Neural-network predictions

A Cl substitutional on S (Cl_S) in triclinic K2ZnSb(SH)S3 (#2) was studied in ML-HSE06 (remark: further charges may be stable), where its transition level above valence band (0/-1) equals 2.30 eV.

An As substitutional on Te (As_Te) in cubic Nb3Sb2Te5 (#217) was studied in ML-r²SCAN with HSE06 band edges (remark: further charges may be stable), where its transition level above valence band (0/-1) equals 0.09 eV.

Within ML-r²SCAN with HSE06 band edges, an Ag-on-Mg antisite (Ag_Mg) in tetragonal AgMg2InS4 (#121) (remark: further charges may be stable) is found to have a transition level above valence band (0/-1) of 1.09 eV.

A Ti substitutional on Zr (Ti_Zr) in tetragonal ZrGeO4 (zirconium germanate) (#88) was studied in ML-r²SCAN with HSE06 band edges (remark: further charges may be stable), where its transition level above valence band (0/-1) equals 3.96 eV.